ML estimates for materials that may not exist (not first-principles results).

## I4$_1$/amd Zr$_9$S$_2$(001) on P4$_2$/mnm magnesium fluoride (110)
ML-r2SCAN+rVV10 results
remark: this method failed a lab check
work of separation W$_{sep}$: 0.95 J/m^2

## P6$_3$/mmc dysprosium(10-10) on Pnma antimony selenide (100)
ML-r2SCAN+rVV10 results
remark: this method failed a lab check
work of separation W$_{sep}$: 3.14 J/m^2